Surrogate-model predictions

Calculations on S on N's site next to interstitial Cr in wurtzite GaN in P63mc with surrogate DFT-HSE06 yield a pairing energy (S_N^+1 + Cr_i^0 ⇌ (S_N–Cr_i)^+1, isolated defects minus complex) of 0.1 eV.
With ML-estimated DFT-HSE06, we obtain for C on O's site next to Na on Si's site in α-quartz SiO2 in P3221 a pairing energy (neutral defects, isolated defects minus complex) of 6.52 eV.
Calculations on the carbon-silver pair (C_Si–Ag_Si) in silicon with surrogate DFT-HSE06 yield a pairing energy (Ag_Si^0 + C_Si^0 ⇌ (Ag_Si–C_Si)^0, isolated defects minus complex) of 0.77 eV.
With ML-estimated DFT-HSE06, we obtain for the zirconium-phosphorus pair (Zr_Si–P_N) in beta-silicon nitride a pairing energy (P_N^0 + Zr_Si^-2 ⇌ (P_N–Zr_Si)^-2, isolated defects minus complex) of 0.62 eV.